ML-r²SCAN+U predicts that CrPrGeO5 [P-1, no. 2] (T = 300 K) has a lattice thermal conductivity (k_L) of 8.0 W/(m·K).
ML-DFT (r2SCAN) gives Ga2Co3Nb [P4/mmm, no. 123] a best-axis ρλ of 11.8 ×10⁻¹⁶ Ω m².
ML-DFT (r2SCAN) gives GdSeCl [Pmmn, no. 59] a maximum atomic magnetic moment μ_max of 7.0 μ_B.
ML-r²SCAN+rVV10 predicts that K3AsI6 [P21/c] has an estimated direct gap E_g^dir of 2.53 eV.